Surrogate-model predictions

4H-SiC (P63mc), As on Si's site next to interstitial Cu by surrogate hybrid DFT (HSE06) -> pair binding energy for As_Si• + Cu_i′ ⇌ (As_Si-Cu_i)× (isolated defects minus complex) 0.69 eV